Surrogate-model predictions

## SrGeTeO$_{6}$(11$\bar{2}$2)/Mg$_{2}$Si(111) stack
ML-predicted r2SCAN+rVV10 results
work of separation: 2.05 J/m2